Approximate values: calculated results with some random noise added.

Evaluating the metastable (2−/3−) defect level above the top of the valence band for an O self-interstitial next to an O self-interstitial in alpha-Al₂O₃ (R3̄c, No. 167) with approximate hybrid DFT (HSE06) gives about 5.15 eV.
In approximate DFT (r2SCAN), the metastable (−/2−) defect level above the top of the valence band associated with As substituting for Si next to interstitial H in low quartz (SiO₂) is about 5.8 eV.
If you need the metastable (2−/3−) defect level above the top of the valence band for B substituting for Be next to Li substituting for Be in wurtzite BeO (P6₃mc, No. 186), approximate hybrid DFT (HSE06) gives about 9.46 eV.
Approximate DFT (r2SCAN) | Cl on S's site next to a vacancy of Zn in zinc-blende ZnS (F-43m) (remark: the host may rearrange around Cl_S–v_Zn(+1)) | metastable (+/0) defect level above the top of the valence band | 0.05 eV
Question: For N substituting for O next to Sc substituting for Hf in HfZrO₄ (Pc, No. 7, ordered alloy phase), what is the metastable (0/−) defect level above the top of the valence band in approximate hybrid DFT (HSE06)? Answer: about 2.25 eV.
With the approximate DFT (r2SCAN) functional, the metastable (2+/+) defect level above the top of the valence band for Al substituting for Si next to a N monovacancy in sinoite (Si₂N₂O) (remark: Al_Si–v_N(+2) can rearrange into a lower defect; Al_Si–v_N can rearrange into a lower defect) works out to 0.54 eV.
Our approximate DFT (r2SCAN) estimate of the metastable (2−/3−) defect level above the top of the valence band for interstitial N in monoclinic HfO₂ (P2₁/c, No. 14) (remark: N_i(-3) can rearrange into a lower defect; the host may rearrange around N_i(-3); N_i can rearrange into a lower defect) is about 2.2 eV.
Our approximate DFT (r2SCAN) estimate of the metastable (+/0) defect level above the top of the valence band for Si substituting for Al next to an Al monovacancy in rhombohedral perovskite LaAlO₃ (remark: the host may rearrange around Si_Al–v_Al(+1); the host may rearrange around Si_Al–v_Al(0)) is 0.13 eV.
According to approximate PBE0, the metastable (3−/4−) defect level above the top of the valence band for Ga substituting for Hf next to Ta substituting for Hf in HfZrO₄ (Pc, No. 7, ordered alloy phase) (remark: some electrons of Ga_Hf–Ta_Hf(-4) may be the host's own; the host may rearrange around Ga_Hf–Ta_Hf(-4)) equals 5.70 eV.
Evaluating the metastable (3+/2+) defect level above the top of the valence band for N on O's site next to interstitial Li in wurtzite ZnO (P63mc) with approximate hybrid DFT (HSE06) gives 0.04 eV.
We consider Ge substituting for Al next to an O self-interstitial in corundum (Al₂O₃), for which the approximate DFT (r2SCAN) metastable (2−/3−) defect level above the top of the valence band is 5.10 eV.
Going by approximate PBE0, the metastable (+/0) defect level above the top of the valence band for Si substituting for Sc in cubic Sc₂O₃ (Ia3̄, No. 206) should be 6.32 eV.
